Learned estimates of DFT results

ML-r2SCAN shifted to the HSE06 gap gives TlMgPdF$_5$ [Imma, #74] a photon energy at which the direct absorption coefficient reaches 1 μm⁻¹ of 3.48 eV.